These notes report only estimates from a machine-learned model of what the named methods would give, not calculations or measurements. Some random noise has been added.

Here the impurity-modified work of separation for Tl(0001) bonded to ζ-Fe2N-type W2C(111) with a sheet density of 9.5e14 P atoms per cm² in between (remark: this method has passed no lab check, and failed one on pairs that react) is given by ML-r2SCAN+rVV10 as about 1.0 J/m2.
[ML-r2SCAN+rVV10] The separation energy per unit area (after relaxation, impurity kept on the side that minimizes the energy) for a layer of Pd(111) on a substrate of Ta2O5(100) (B-type pentoxide structure) with B at 1/2 monolayer coverage sandwiched between them (remark: this method failed a lab check: a work of adhesion's change between two substrates) is 1.09 J/m2.
The ML-r2SCAN value of the work of separation (relaxed separated slabs minus the joined interface, per unit area, with the impurity on its preferred side) for a film of Cr(110) on NaF(001) (rock salt structure) with 11.2 O atoms per square nanometre at the interface (remark: not checked against measurements) is 0.2 J/m2.
If ML-r2SCAN is used for an interface holding a sheet density of 1.3e15 F atoms per cm² between Ag(001) and fluorite-type CaF2(111) (remark: not checked against measurements), the resulting interfacial work of separation is 0.4 J/m².
What does ML-r2SCAN give for the relaxed work of adhesion of TiN(001) deposited over 3.4 atoms/nm² of H on PtSi(011) (MnP structure) (remark: not checked against measurements)? 0.6 J/m².
The ML-r2SCAN functional places the impurity-modified work of separation for the Pt3Sn(111)/fluorite-type CaF2(111) stack with S at a dose of 9.0e14 cm^-2 between the layers (remark: not checked against measurements) at 0.1 J/m².
[ML-r2SCAN] The relaxed adhesion energy (work per area to split the interface, minimized over which surface keeps the impurity) for the Cu(001)/aluminium diboride-type MgB2(10-11) interface with 3.7e14 atoms/cm² of C (remark: not checked against measurements) is 1.8 J/m².
System: V(110)/V-ended V2AlC(0001) (211 MAX structure) with 5.2 atoms/nm² of B between film and substrate (remark: this method has passed no lab check, and failed one on pairs that react); functional: ML-r2SCAN+rVV10; work of separation after relaxation: 6.0 J/m2.
For a film of Cr(110) on LiTaO3(10-10) (lithium niobate structure) with B at an areal density of 9.9 nm^-2 at the interface (remark: this method failed a lab check: a work of adhesion's change between two substrates), ML-r2SCAN+rVV10 gives the interfacial work of separation as 1.9 J/m².
For a system consisting of an overlayer of Ca(001) on ReB2(11-20) (rhenium diboride structure) with Si at a dose of 6.2e14 cm^-2 at the buried interface (remark: not checked against measurements), the ML-r2SCAN film-substrate work of separation (including relaxation, with the impurity remaining on the surface where it is more stable) is 2.6 J/m².
Question: For Ir(111) on rock salt-type KCl(001) with a sheet density of 4.1e14 C atoms per cm² between them (remark: not checked against measurements), what is the relaxed separation work in ML-r2SCAN? Answer: about 0.0 J/m2.
The ML-r2SCAN data give the work of separation (relaxed separated slabs minus the joined interface, per unit area, with the impurity on its preferred side) for an overlayer of Sc(0001) on B-ended HfB2(0001) (aluminium diboride structure) with H at 0.57 monolayer coverage at the buried interface (remark: not checked against measurements) as 6.3 J/m2.
